Estimates from a network trained on simulations for known or invented materials.

| Compound | Space group | Method | Electronic permittivity |
|---|---|---|---|
| Ag₂CdTiS₄ | Pmn2₁, No. 31 | ML-r2SCAN and r2SCAN+rVV10 | 7.08 |
| SrCuPuS₃ | Cmcm, No. 63 | ML-r²SCAN | 7.30 |
| CuZnP2O7 | P-1 | ML-HSE | 3.03 |
| Rb2Ge5Br2Cl5F7 | Amm2 | ML-r2SCAN and r2SCAN+rVV10 | 3.10 |
| Cu₂MoAlSe₂Bi₂ | P1, No. 1 | ML-r²SCAN | 16.4 |
| HgBe₃Se₄ | Pmn2₁, No. 31 | ML-r²SCAN | 6.59 |
| FrGa(SO₄)₂ | P3̄, No. 147 | ML-HSE | 2.48 |
| rubidium tetraiodozincate (Rb₂ZnI₄) | P2₁, No. 4 | ML-r2SCAN and r2SCAN+rVV10 | 3.24 |